## rhombohedral Mn1 S1 Se7 Te3 (R-3m, No. 166)
ML-r2SCAN+rVV10 results
phonon band center: 128 cm-1

## monoclinic Bi1 Cl1 Mo1 O4(20-1) surface (C2/m, No. 12), from the bulk band edges
ML-r2SCAN meta-GGA results
electron affinity χ: 4.7 eV